Machine-learning estimates for materials that may not exist:

Calculations on Tb$_{2}$Cu(SeO$_{4}$)$_{2}$(TeO$_{3}$)$_{2}$ [P-1] with ML-r²SCAN (remark: 4f levels left out) yield an estimated rate of change of the minimum vertical gap with the natural logarithm of volume of -0.80 eV. With ML-r²SCAN, we obtain for Hf$_{3}$V$_{8}$Mo [P3m1] a Poisson's ratio σ of 0.440.